Machine-learning estimates, not calculations

1. C2/m TaAs2(20-1) on P6/mmm ThIr5(10-10): estimated r2SCAN+rVV10 work per unit area to separate the interface into two free surfaces 3.29 J/m^2
2. CoSi(100) (P213)/PtGeSe(010) (Pca21) junction: estimated r2SCAN+rVV10 (remark: this method failed a lab check: work of separation) work per unit area to separate the interface into two free surfaces 1.76 J/m^2